Estimates from a network trained on simulations:

compound & space group & functional & V$_{d}$ \\
\hline
Mn5As2Pb2F24 & Pmn21 & ML-r²SCAN+U shifted to the HSE06 gap & 50.0 \\
NiAs2O4 & C2/c & ML-r²SCAN+U shifted to the HSE06 gap & 26.1 \\
Ag2Pb3Br8 & C2/m & ML-r²SCAN shifted to the HSE06 gap + spin-orbit coupling & 10.7 \\
La$_{2}$CoSnO$_{6}$ & C2/m & ML-r²SCAN+U shifted to the HSE06 gap & 34.9 \\
Li$_{3}$Lu(BO$_{3}$)$_{2}$ & P2$_{1}$/c & ML-r²SCAN shifted to the HSE06 gap & 68 \\
SrCa$_{2}$WO$_{6}$ & R$\bar{3}$ & ML-r²SCAN shifted to the HSE06 gap & 27.4 \\
Fr$_{2}$RbYF$_{6}$ & Fm$\bar{3}$m & ML-r²SCAN shifted to the HSE06 gap & 85 \\
Cs$_{3}$Li$_{3}$Er$_{2}$S$_{6}$ & P$\bar{1}$ & ML-r²SCAN+rVV10 shifted to the HSE06 gap & 19.3 \\
Y$_{4}$H$_{3}$F$_{3}$O$_{4}$Ca & Pca2$_{1}$ & ML-r²SCAN+rVV10 shifted to the HSE06 gap & 42.1 \\
Cu3ZnFe8O16 & P1 & ML-r²SCAN+U shifted to the HSE06 gap & 11.8 \\
Si16H14N4O & Pbcn & ML-r²SCAN+rVV10 shifted to the HSE06 gap & 11.4 \\
CaBiO2Cl & Cmcm & ML-r²SCAN shifted to the HSE06 gap & 28.1 \\